Machine-learning estimates, not calculations

Ta2C(01-11)/Tm(10-10) junction by ML-estimated r2SCAN+rVV10 → separation work 3.15 J/m²